These calculated values have been blurred a little, so none is exact.

The approximate DFT-r2SCAN prediction for the unrelaxed Wad of the a-Al2O3–crystalline V3ScN4 interface (remark: a learned potential made the glass) is about 1.50 J/m².
For reference, the approximate r²SCAN+rVV10 work per unit area to rigidly separate the interface for monolayer MoSSe (S side down) on Sn(100) is 0.04 J/m².
With the approximate DFT-r2SCAN functional, the unrelaxed Wad for the a-HfSiO4–largely disordered PdSc interface (remark: a learned potential made the glass) works out to about 3.0 J/m².
For the unrelaxed Wad of crystalline ReTi on amorphous ZrO2 (remark: a learned potential made the glass), approximate DFT-r2SCAN yields about 4.34 J/m².
The approximate DFT-r2SCAN result for the unrelaxed Wad of the a-ZrO2–crystalline TiN interface, with 4.5 O/nm² at the interface (remark: a learned potential made the glass) is 4.89 J/m².
The approximate r²SCAN+rVV10 data give the work per unit area to rigidly separate the interface for monolayer MoSe2 on Mg(0001) as 0.19 J/m².
What does approximate DFT-r2SCAN give for the unrelaxed Wad of the a-HfO2–largely disordered RuZr interface, with 7 O/nm² at the interface (remark: a learned potential made the glass)? 3.26 J/m².
Modelling a Co (10-10) contact to WS2 monolayer with approximate r²SCAN+rVV10, one finds that the work per unit area to rigidly separate the interface is about 1.48 J/m².
Going by approximate DFT-r2SCAN, the unrelaxed Wad for the a-ZrO2–Hf3Sb interface (remark: a learned potential made the glass) should be about 2.77 J/m².
Q: What is the approximate DFT-r2SCAN unrelaxed Wad for the a-HfO2–crystalline Ti3ZrC4 interface (remark: a learned potential made the glass)? A: about 1.74 J/m².
At the approximate DFT-r2SCAN level, the unrelaxed Wad for Bi3Lu on amorphous SiO2 (remark: a learned potential made the glass) is 0.2 J/m².
If approximate DFT-r2SCAN is used for the a-SiO2–Pd3Zn interface (remark: a learned potential made the glass), the resulting unrelaxed Wad is about 0.59 J/m².
Going by approximate r²SCAN+rVV10, the work per unit area to rigidly separate the interface for monolayer WSSe (S side down) on Cu(111) should be 0.84 J/m².
With approximate DFT-r2SCAN, the unrelaxed Wad for the a-Al2O3–crystalline MoTi interface, with 2 O/nm² at the interface (remark: a learned potential made the glass) is about 2.93 J/m².
